Estimates, from a fitted model

Columns: ML-estimated hardness [gigapascals]; ML-estimated mean atomic volume [Å³]; ML-estimated total thermal conductivity [W/(cm K)]; ML-estimated incompressibility [GPa]; ML-estimated highest zone-center phonon frequency [cm⁻¹]
HfMnV is 7.3 15.73 0.077 130 307
IrPW is 14 13.71 0.14 307 434
Hf5O3 is 11 14.25 0.11 206 444
Mg2TiB2Rh5 is 11 12.83 0.30 200 571
Nd2PbSe2 [Cmmm] is 2.5 28.4 0.067 52 179
NaMnH3Ti3O6 is 5.8 10.07 0.024 96 1530
Ti0.58Zr0.42B2 is 24 9.24 1.0 241 851
YCo2Si is 10 15.30 0.12 129 365
CaCu3Si4O12 [Im-3] is 15 9.32 0.048 208 931
Mg3Ga3AgSnAu3 is 4.0 18.98 0.52 81 234
SbSn3 is 0.9 28.0 0.24 47.6 122
HfCuSb is 4.0 18.43 0.16 108 220
O2Br0.7312N0.1828 is 1.5 15.47 0.014 19.9 1282
Co2Pt is 2.0 12.58 0.8 221 245
CaK3P4 is 2.2 27.4 0.016 27.0 430
Mo5SiGe2 is 10 14.65 0.13 235 416
PdGa3 is 4.2 16.70 0.30 100 236
Mo3.8Pt0.2 is 4.7 15.48 0.40 278 278
Ta0.1Ti0.82Al1.0152Sb0.0648 is 5.0 16.45 0.18 117 376
Sr2CaBi2 is 1.5 37.6 0.012 31.1 160
Li4Zr7Si2Ge2C4 is 6.7 15.23 0.17 121 654
Mn0.1Cr0.9Si2 is 11 12.10 0.09 170 479
HfNb2FeSiB2 is 18 12.83 0.17 226 635
K2Li3CuF7 is 2.4 12.58 0.019 44.7 582
Al0.8In0.2 is 1.2 18.68 1.3 68 296